Surrogate-model predictions

Within ML-predicted HSE06, a nearest-neighbor pair of a Se_O substitution and an Ag atom occupying a Si site in hafnon, HfSiO4 is found to have a binding energy (positive if they attract) (Ag_Si(0) + Se_O(+1) → Ag_Si–Se_O(+1)) of 4.09 eV.
The Se_O-C_i complex in polar orthorhombic HfO2 was studied in surrogate HSE06, where its binding energy evaluated at the host's own trapped hole's level equals -3.31 eV.
Substitutional Si on the Ga site as a nearest neighbour of Re on the Ga sublattice in zinc-blende GaAs was studied in estimated HSE06, where its association energy for Re_Ga(+1) + Si_Ga(+1) → Re_Ga–Si_Ga(+2) equals -0.22 eV.
The Au_Si-Ge_Si pair in 4H-SiC was studied in ML-estimated HSE06, where its energy gain upon Au_Si(-1) + Ge_Si(0) → Au_Si–Ge_Si(-1) equals 0 eV.
Within ML-predicted HSE06, Cu on Si's site next to interstitial Na in α-quartz SiO2 is found to have a Fermi-level-dependent binding energy at the valence band's top of 0.4 eV.
A defect pair of a vanadium interstitial defect and an antimony substitutional in c-Si was studied in ML-estimated hybrid DFT (HSE06), where its pair binding energy (positive = bound) for Sb_Si^{•} + vanadium_i^{×} + e⁻ -> (Sb_Si–vanadium_i)^{×} equals 0.34 eV.
C occupying one O site and the C interstitial on neighbouring sites in β-Ga2O3 (C2/m) was studied in ML-HSE06, where its binding energy (positive if they attract) (between neutral defects) equals 2.53 eV.
Mg on Ga's site next to Si on N's site in wurtzite GaN was studied in ML-predicted HSE06, where its fixed-charge binding energy for Mg_Ga(-1) + Si_N(+5) → Mg_Ga–Si_N(+4) equals 3.44 eV.
Within ML-estimated HSE06, Y at a site normally held by Si immediately neighbouring interstitial H in β-Si3N4 is found to have a binding energy (attraction positive) for Y_Si(0) + H_i(+1) → Y_Si–H_i(+1) of 0.77 eV.
C at a Be site paired with an extra, interstitial N atom in wurtzite BeO (P63mc) was studied in surrogate HSE06, where its binding energy (positive if they attract) (C_Be(-2) + N_i(-3) → C_Be–N_i(-5)) equals 0.9 eV.
Within ML-HSE06, La replacing a Sr atom beside C substituting for O in antiferrodistortive SrTiO3 is found to have an association energy for C_O(+6) + La_Sr(+1) → C_O–La_Sr(+7) of -0.14 eV.
Within estimated HSE06, a Nb atom occupying a Zr site paired with a Zr_i interstitial in monoclinic ZrO2 (P21/c) is found to have an association energy for Nb_Zr(-1) + Zr_i(+1) → Nb_Zr–Zr_i(0) of 1.17 eV.
Al substituting for Y paired with B on the Y site in bixbyite Y2O3 was studied in estimated HSE06, where its defect-pair binding energy for Al_Y(0) + B_Y(-2) → Al_Y–B_Y(-2) equals 0.64 eV.
Within ML-estimated HSE06, phosphorus at a germanium site next to a lithium atom at an interstitial site in germanium is found to have a binding energy of the neutral pair of 0.02 eV.
Within surrogate HSE06, antimony on the aluminum site paired with strontium on the aluminum site in sapphire (Al2O3) is found to have a complex binding energy for total charge -3 of -0.28 eV.
W substituting for Zn as a nearest neighbour of one F atom in place of a host Se atom in zinc-blende ZnSe was studied in estimated HSE06, where its binding energy (positive if they attract) (Fermi level at the valence band's top) equals -0.48 eV.
Within ML-estimated HSE06, the nearest-neighbour pair of La on the Zr sublattice and Fe occupying one Hf site in HfZrO4 (Pc) (an ordered alloy) is found to have a pair binding energy at total charge -5 of -0.19 eV.
One Sb atom in place of a host Ge atom and a single Te atom replacing O side by side in alpha-quartz GeO2 (P3121) was studied in ML-estimated HSE06, where its binding energy (positive if they attract) (Fermi level at mid-gap) equals 0.33 eV.
The In vacancy directly beside Na at an interstitial site in bixbyite In2O3 (Ia-3) was studied in surrogate HSE06, where its Fermi-level-dependent binding energy at the conduction band's bottom equals 2.45 eV.
Cu on Mo's site next to Sb on Mo's site in molybdenite (MoS2) (P63/mmc) was studied in ML-estimated HSE06, where its pair binding energy at total charge -1 equals 0.2 eV.
A Zn_Al substitution beside P in place of one N atom in wurtzite AlN (P63mc) was studied in ML-predicted HSE06, where its binding energy evaluated at mid-gap equals 0.23 eV.
A vacancy left by a missing La atom directly beside substitutional B on the Al site in rhombohedral perovskite LaAlO3 was studied in surrogate HSE06, where its fixed-charge binding energy for B_Al(0) + v_La(-2) → B_Al–v_La(-2) equals 0.54 eV.
A complex of a Li_B substitution and a Se atom occupying a N site in zinc-blende BN was studied in surrogate HSE06, where its pair binding energy (Li_B(0) + Se_N(+1) → Li_B–Se_N(+1)) equals 1.99 eV.
Within surrogate HSE06, an extra H atom between lattice sites adjacent to interstitial Li in C (Fd-3m) is found to have an energy lowering upon pairing, H_i(0) + Li_i(+1) → H_i–Li_i(+1) of 1.02 eV.